A fitted model's guesses (not first-principles results)

[ML-r²SCAN+rVV10] trigonal Mn2Ga2WO4(OH)2Se2 [P3m1, No. 156]: E_form = -1.58 eV atom⁻¹
[ML-HSE] HfMg7Cd2S11 [I-4c2]: E_form = -1.41 eV atom⁻¹
[ML-r²SCAN] tetragonal La2Au3InGa4 [P-4m2, No. 115]: E_form = -0.73 eV atom⁻¹
[ML-r²SCAN+rVV10] monoclinic Cs2In3ZrTe6 [C2/m, No. 12]: E_form = -0.81 eV atom⁻¹
[ML-r²SCAN] orthorhombic Zr6Fe5Ir [Immm, No. 71]: E_form = -0.19 eV atom⁻¹
[ML-r²SCAN] monoclinic Y8Pd2Si [C2/m, No. 12]: E_form = -0.45 eV atom⁻¹
[ML-r²SCAN] trigonal Sr5Mg19Si12 [P-3m1, No. 164]: E_form = -0.31 eV atom⁻¹
[ML-r²SCAN] KCuO2 [P-1]: E_form = -1.10 eV atom⁻¹
[ML-r²SCAN] rhombohedral HfH2Te [R3m, No. 160]: E_form = -0.61 eV atom⁻¹
[ML-r²SCAN+U] monoclinic Li6MnV2O6 [P2, No. 3]: E_form = -2.11 eV atom⁻¹
[ML-r²SCAN] tetragonal Ca6La6HfMgAg2 [I4/mmm, No. 139]: E_form = -0.02 eV atom⁻¹
[ML-r²SCAN] cubic Sc3Ta3Nb4Cr7Ga2Pd [P-43m, No. 215]: E_form = -0.03 eV atom⁻¹